Estimates, from a fitted model

For each compound: ML-estimated formation energy [eV/atom]; ML-estimated bulk modulus [GPa]; ML-estimated elastic modulus [GPa]; ML-estimated Debye temperature [kelvin]; ML-estimated thermal conductivity [W/mK]
FeFS: -1.44, 66, 90, 362, 4.47
Mg5Si3: -0.21, 56, 110, 563, 6.1
Si2Pt: -0.44, 171, 190, 361, 30.1
Cu0.513Fe2.462O3.76N0.24: -1.47, 179, 150, 492, 4.82
Sr3Bi2: -0.99, 33.6, 44, 164, 1.02
GaO3H3 (P-1): -1.49, 58, 100, 519, 4.16
TaHg: 0.11, 137, 170, 231, 25.9
La2Al: -0.32, 43.2, 54, 194, 5.7
Ti2Al: -0.31, 110, 150, 492, 13.2
K3GaH6 (P21/c): -0.26, 15.2, 25, 287, 1.80
H2GeO3: -1.49, 48.2, 80, 473, 5.3
ZnO0.74S0.26: -1.58, 116, 110, 388, 10.4
CsCuF3: -2.37, 30.2, 44, 228, 1.28
Pr2Pt2O5: -2.33, 169, 160, 340, 3.76
CrCl5: -0.78, 9.8, 13, 162, 1.13
Se0.89S0.11: 0.01, 14.8, 25, 153, 1.12
K4CuO3: -1.34, 38.0, 40, 282, 2.14
KC3: 0.11, 26.6, 32, 282, 12.8
Ce3SnO8: -3.31, 185, 200, 433, 5.9
Zn2Si2C: 0.00, 109, 170, 508, 7.7
Zn3Se4 (Fd-3m): -0.66, 58, 63, 242, 1.86
Fe2(SeO4)3: -1.01, 47.1, 74, 367, 4.11
K9O2: -0.64, 7.1, 5.8, 136, 66
MgP: -0.68, 62, 90, 462, 3.64